Calculated results with some random noise added

## α-Al2O3, C_O-Y_Al complex
approximate HSE06 results
ε(+1/0) above the valence band maximum: 3.34 eV

## zinc-blende GaAs, Ru interstitial in charge state 0, unpaired electrons: 2
approximate r2SCAN results
remark: The search reached its limit of time before it had tried every likely hop, so a lower path is likelier than usual
migration barrier (in all three dimensions): 0.3 eV

## h-BN, Si replacing a B atom paired with Si on the B site
approximate HSE06 results
binding energy (positive if they attract) (Fermi level at the valence band's top): -0.71 eV

## wurtzite ZnO [P63mc], Cu_Zn-N_O complex
approximate HSE06 results
binding energy (positive if they attract) (Cu_Zn(0) + N_O(0) → Cu_Zn–N_O(0)): 0.46 eV

## zinc-blende InP [F-43m], single P atom replacing In adjacent to the P_In substitutional defect
approximate HSE06 results
remark: at or just beyond a band edge in HSE06
transition level above valence band (+3/+2): -0.06 eV

## SiGe, ordered as zinc blende (the real alloy is random), As_Si-P_Ge pair
approximate HSE06 results
remark: As_Si–P_Ge can rearrange into a lower defect
energy lowering upon pairing, As_Si(+1) + P_Ge(+1) + e⁻ → As_Si–P_Ge(+1): 0.05 eV

## quartz-type GeO2, V_O defect as a nearest neighbour of N on the O sublattice
approximate HSE06 results
remark: N_O–v_O(0) has rearranged away from the named sites
binding energy of the neutral pair: 0.97 eV

## Sc2O3, Sn_Sc bound to a nearest-neighbour Sc vacancy in charge state -2, bixbyite
approximate r2SCAN results
migration enthalpy (in all three dimensions): 2.75 eV

## tetragonal SrTiO3, substitutional Mg on the Ti site directly beside Mg at a site normally held by Ti
approximate HSE06 results
remark: sensitive to the host's soft mode; the perfect host can distort, which the reference lacks; the host may rearrange around Mg_Ti–Mg_Ti(0); the host may rearrange around Mg_Ti(0)
binding energy evaluated at the host's own trapped hole's level: 0.16 eV

## alpha-quartz SiO2 [P3221], Sn on Si's site next to interstitial Li
approximate HSE06 results
neutral binding energy: 2.55 eV

## hexagonal La2O3, Al_La-Sr_La complex
approximate HSE06 results
remark: the host may rearrange around Al_La–Sr_La(+1)
fixed-charge binding energy (q = +1): 0.33 eV

## 2H-WSe2, N_Se-V_W pair
approximate HSE06 results
ε(-2/-3) above the valence band maximum: 0.74 eV

## Hf0.5Zr0.5O2 in hafnia's polar orthorhombic form, with Hf and Zr in alternate (001) planes, complex of an O vacancy and a vacancy on the Zr site
approximate HSE06 results
-3/-4 thermodynamic level (from VBM): 4.94 eV

## AlN [P63mc], Hf migration by the vacancy mechanism, wurtzite, on Al's site, paired with a vacancy of Al, charge -2
approximate r2SCAN results
migration barrier (in all three dimensions): 2.5 eV

## 4H-SiC, Ge on Si's site next to interstitial O
approximate HSE06 results
binding energy when E_F lies at the conduction band's bottom: -0.08 eV

## cuprite Cu2O, substitutional chlorine on the oxygen sublattice paired with a zinc atom occupying a copper site
approximate HSE06 results
remark: the host may rearrange around Cl_O–Zn_Cu(-1)
thermodynamic 0/-1 level above the valence band: 2.02 eV

## ZrSiO4 [I41/amd], N substituting for O next to N in place of one O atom
approximate HSE06 results
complex binding energy, N_O(-1) + N_O(-1) → N_O–N_O(-2): -0.18 eV

## molybdenite (MoS2) [P63/mmc], P on S's site next to Ta on Mo's site
approximate HSE06 results
association energy for P_S(-1) + Ta_Mo(-1) + h⁺ → P_S–Ta_Mo(-1): -0.14 eV

## C [Fd-3m], Be_C substitution paired with a C_i interstitial
approximate HSE06 results
remark: Be_C–C_i(0) has rearranged away from the named sites
distance of the 0/-2 level below the conduction band: 0.98 eV

## monoclinic HfO2 [P21/c], 1NN complex of Sc occupying one Hf site with Si occupying one Hf site
approximate HSE06 results
energy of the -1/-2 transition above the valence band top: 4.67 eV

## InGaZnO4 [P2/m], 1NN complex of the Zn vacancy with Al on the Zn sublattice, an ordered alloy
approximate HSE06 results
remark: the host may rearrange around Al_Zn–v_Zn(+2); a lower state of Al_Zn–v_Zn(+2) may be missing
transition level below conduction band (+2/-1): 2.35 eV

## germanium, In at a site normally held by Ge with a single S atom replacing Ge as its nearest neighbour
approximate HSE06 results
remark: a level of In_Ge–S_Ge(-1) may be missing
fixed-charge binding energy for In_Ge(-1) + S_Ge(0) → In_Ge–S_Ge(-1): 0.9 eV

## rhombohedral LaAlO3, Ge interstitial [+4]
approximate r2SCAN results
kinetic barrier to long-range diffusion (along [1 2 -1]): 1.13 eV

## CaF2 [Fm-3m], Zn migration by the vacancy mechanism, fluorite-type, on Ca's site, paired with a vacancy of Ca, charge -2
approximate r2SCAN results
migration energy (in all three dimensions): 1.58 eV